Surrogate-model predictions

As2Te3(100) with a ScNi2(111) overlayer | ML-estimated r²SCAN+rVV10 (remark: this method failed a lab check: work of separation) | interface separation energy 2.71 J/m2